Machine-learning estimates, not calculations

| Crystal | Method | Remark | Ideal work of separation (W_sep) [J m⁻²] |
|---|---|---|---|
| ThN(100) on top of Cs₂SnCl₆(111) | ML-predicted r2SCAN+rVV10 | this method failed a lab check: work of separation | 1.94 |
| K₂S(110) on top of Cs₂ZrCl₆(110) | ML-predicted r2SCAN+rVV10 | - | 0.23 |